Properties predicted by machine learning for known or invented materials (not calculations):

ML-DD-RSH-CAM gives selenium on the phosphorus site (Se_P) in IrP₂ in P2₁/c (remark: further charges may be stable) a transition level above valence band (+1/0) of 1.06 eV.
ML-r²SCAN+rVV10 with HSE06 band edges gives Te vacancy in Cd4Te3S in I-42m (remark: further charges may be stable) a transition level above valence band (+1/0) of 0.89 eV.
ML-HSE predicts that interstitial K in KErO2 in C2/c (remark: further charges may be stable; 4f levels left out) has a transition level above valence band (+1/0) of 5.60 eV.
ML-HSE predicts that a carbon interstitial (Cᵢ) in USc₆C₆ in P1 (remark: further charges may be stable) has a transition level above valence band (+1/0) of 0.55 eV.
ML-HSE gives a missing oxygen atom (v_O) in YNbO₄ in C2/c (remark: further charges may be stable) a transition level above valence band (+1/0) of 3.90 eV.
ML-HSE predicts that Sn on Bi's site in Bi2OS2 in P4/nmm (remark: further charges may be stable) has a transition level above valence band (+1/0) of 0.63 eV.
ML-HSE gives silicon on the gallium site (Si_Ga) in CuZn₂GaTe₄ in I4̄2m (remark: further charges may be stable) a transition level above valence band (+1/0) of 1.35 eV.
ML-DD-RSH-CAM predicts that a missing oxygen atom (v_O) in K₈Be₃Zn₂₁O₂₈ in P6₃/mmc (remark: further charges may be stable) has a transition level above valence band (+1/0) of 3.41 eV.
ML-r²SCAN with HSE06 band edges gives silicon on the gallium site (Si_Ga) in AgGaO₂ in R3̄m (remark: further charges may be stable) a transition level above valence band (+1/0) of 1.98 eV.
ML-HSE predicts that Mg on In's site in SrIn2O4 in Pnma (remark: further charges may be stable) has a transition level above valence band (+1/0) of 0.46 eV.
ML-r²SCAN+rVV10 with HSE06 band edges predicts that phosphorus on the selenium site (P_Se) in BaMg₂Se₃ in Immm (remark: further charges may be stable) has a transition level above valence band (+1/0) of 0.46 eV.
ML-r²SCAN with HSE06 band edges predicts that Te on Sb's site in Cs4ZnSb2 in R-3m (remark: further charges may be stable) has a transition level above valence band (+1/0) of 1.30 eV.
ML-HSE predicts that an interstitial lithium atom (Liᵢ) in LaSe₂ in P2₁/c (remark: further charges may be stable) has a transition level above valence band (+1/0) of 0.72 eV.
ML-HSE gives barium on the potassium site (Ba_K) in K₂AgSb in Cmcm (remark: further charges may be stable) a transition level above valence band (+1/0) of 1.65 eV.
ML-DD-RSH-CAM gives a missing oxygen atom (v_O) in Na₁₄Ca₂O₉ in P3̄ (remark: further charges may be stable) a transition level above valence band (+1/0) of 4.68 eV.
ML-r²SCAN with HSE06 band edges gives a missing fluorine atom (Va_F) in KV₄O₁₀F in Cmc2₁ (remark: further charges may be stable) a transition level above valence band (+1/0) of 2.50 eV.
ML-HSE predicts that a scandium interstitial (Scᵢ) in Ce₃ScO₆ in Ia3̄ (remark: further charges may be stable) has a transition level above valence band (+1/0) of 1.95 eV.
ML-DD-RSH-CAM gives Sr on K's site in K2LiAlH6 in R-3m (remark: further charges may be stable) a transition level above valence band (+1/0) of 4.77 eV.
ML-r²SCAN+rVV10 with HSE06 band edges predicts that a missing aluminum atom (v_Al) in AlPS₄ in P1̄ (remark: further charges may be stable) has a transition level above valence band (+1/0) of 0.77 eV.
ML-HSE predicts that a tellurium-on-vanadium antisite defect (Te_V) in V₂Te₂S₉ in P2₁/c (remark: further charges may be stable) has a transition level above valence band (+1/0) of 0.87 eV.
ML-r²SCAN with HSE06 band edges predicts that thulium on the cadmium site (Tm_Cd) in CdSiP₂ in I4̄2d (remark: further charges may be stable; 4f levels left out) has a transition level above valence band (+1/0) of 1.92 eV.
ML-r²SCAN with HSE06 band edges predicts that a missing nitrogen atom (v_N) in Sr₂MgC₆O₆N₆ in P1 (remark: further charges may be stable) has a transition level above valence band (+1/0) of 3.07 eV.
ML-r²SCAN with HSE06 band edges predicts that Mn on Sb's site in Sr2YSbO6 in P21/c (remark: further charges may be stable) has a transition level above valence band (+1/0) of 0.93 eV.
ML-r²SCAN with HSE06 band edges predicts that a missing oxygen atom (v_O) in Sr₂AlNbO₆ in I4/m (remark: further charges may be stable) has a transition level above valence band (+1/0) of 3.94 eV.
ML-r²SCAN+rVV10 with HSE06 band edges gives a radium interstitial (Raᵢ) in RaThInP₃ in Cmcm (remark: further charges may be stable) a transition level above valence band (+1/0) of 1.33 eV.
ML-r²SCAN with HSE06 band edges predicts that S on N's site in Si2(CN2)N2 in Aea2 (remark: further charges may be stable) has a transition level above valence band (+1/0) of 2.72 eV.
ML-r²SCAN+rVV10 with HSE06 band edges gives gallium on the germanium site (Ga_Ge) in GeS in Pnma (remark: further charges may be stable) a transition level above valence band (+1/0) of 0.38 eV.
ML-DD-RSH-CAM predicts that an interstitial hydrogen atom (Hᵢ) in AgUS₃ in Pnma (remark: further charges may be stable) has a transition level above valence band (+1/0) of 0.95 eV.
ML-HSE predicts that F vacancy in BaPdF6 in R-3m (remark: further charges may be stable) has a transition level above valence band (+1/0) of 1.31 eV.
ML-DD-RSH-CAM gives vanadium on the aluminum site in Al₂S₃ in I4₁/amd (remark: further charges may be stable) a transition level above valence band (+1/0) of 0.16 eV.
ML-r²SCAN with HSE06 band edges gives La on Ca's site in Ca4Nb2O9 in P21/c (remark: further charges may be stable) a transition level above valence band (+1/0) of 4.41 eV.
ML-r²SCAN with HSE06 band edges predicts that manganese on the magnesium site (Mn_Mg) in MgZn₃S₄ in P4̄3m (remark: further charges may be stable) has a transition level above valence band (+1/0) of 0.36 eV.